Estimates, from a fitted model

Columns: ML-estimated lattice parameter [ångströms]; ML-estimated highest phonon frequency ω_max [cm⁻¹]; ML-estimated Debye temperature [K]
Mn1.7Fe0.3SnRh (I-4m2, no. 119): 5.61, 248, 283
Y2As (P-62c, no. 190): 5.59, 206, 310
GdCo0.5Ni4.5 (P6/mmm, no. 191): 4.79, 308, 369
Cl1.8F0.2Mg (R-3m, no. 166): 4.24, 426, 304
Sr0.55La1.45NiO4 (I4/mmm): 4.02, 705, 389
RbYO2 (R-3m, no. 166): 3.43, 473, 399
Cr2Co3Ge3O12 (Ia-3d, no. 230): 10.3, 818, 571
HoAlGe (P-62m, no. 189): 5.23, 324, 339
Cu0.7Ag0.3Cl (F-43m, no. 216): 5.91, 185, 162
Li3Bi2Ga3O9 (R-3c, no. 167): 6.31, 748, 363
Y0.62MnIn0.38O3 (P63cm, no. 185): 6.29, 702, 498
TiSiPAu (P4/nmm, no. 129): 3.58, 425, 360
Sn0.1Al0.9K2Te4 (R-3m, no. 166): 11.6, 351, 146
HfCa2O4 (P-62m, no. 189): 6.9, 680, 489
Zn2Cu (P63/mmc, no. 194): 3.94, 209, 365
Cd(ScO2)2 (Fd-3m): 9.6, 632, 486
Rb2HgC4N3.76S0.24 (R-3c, no. 167): 14.2, 2011, 120
Rb2NbBr6 (Fm-3m, no. 225): 10.8, 231, 120
Y2SbGeO7 (Fd-3m, no. 227): 9.6, 823, 573
BaMn0.3Fe1.7As2 (I4/mmm, no. 139): 4.02, 275, 281
ErCuGe (P63/mmc, no. 194): 4.23, 224, 333
Ti2Al0.2Ga0.8C (P63/mmc, no. 194): 3.11, 653, 629
Hg3Te2F2 (I213, no. 199): 8.7, 293, 125
GaCo0.95Gd0.05CrFeNi (Pm-3m, no. 221): 3.89, 287, 366
Li2HgO2 (P43212): 3.41, 741, 268
SrSi2Fe2 (I4/mmm): 4.01, 390, 382
CaMo2H8C2Se4N2 (P3221, no. 154): 8.7, 2664, 235
Er4GaNi (F-43m): 10.9, 198, 212
TiMnAlCr (Fm-3m): 6.10, 358, 532
Dy6Co7P21 (P4/mbm, no. 127): 7.5, 447, 480
Ce2Hf2O7 (Fd-3m, no. 227): 9.1, 683, 430
PrRuGdO (P4/nmm, no. 129): 4.77, 399, 234